# Estimates from a network trained on simulations for materials that may not exist

Compound & Space group & Method & Bulk modulus (K) [GPa] \\
\hline
Gd$_4$BeAl$_4$SiO$_{14}$ & P1, No. 1 & ML-DFT (r2SCAN) & 182 \\
GaB$_2$CrO$_6$ & C2/c, No. 15 & ML-DFT (r2SCAN) & 222 \\
K$_2$Ce(AsO$_4$)$_2$ & I4$_1$/amd, No. 141 & ML-DFT (r2SCAN) & 62 \\
ScVPt$_2$Ta$_2$ & Pmn2$_1$, No. 31 & ML-DFT (r2SCAN) & 189 \\
SrAuGa & P2$_1$3, No. 198 & ML-DFT (r2SCAN) & 54 \\
YMnAl$_3$FeCo$_6$ & Amm2, No. 38 & ML-DFT (r2SCAN) & 138 \\
TiNi2GeO6 & P1 & ML-r2SCAN+U & 213 \\
Zr$_9$FeGe$_6$B$_2$C$_6$ & R$\bar{3}$m, No. 166 & ML-DFT (r2SCAN) & 159 \\
Sr$_3$AcMg$_{15}$Rh$_5$ & P2$_1$2$_1$2, No. 18 & ML-DFT (r2SCAN) & 47 \\
Zn$_4$Ga$_{12}$Cu$_{45}$Ni$_{15}$Ir$_4$ & P31m, No. 157 & ML-DFT (r2SCAN) & 169 \\
Zn3Sb2S6 & R3 & ML-DFT (r2SCAN) & 30 \\
SrTi3Au5 & P21 & ML-DFT (r2SCAN) & 105 \\